{"formula": "Li6Ca3PO8", "sg": "Fmm2, no. 42", "xc": "ML-r²SCAN and r²SCAN+rVV10", "static dielectric constant": 11.5}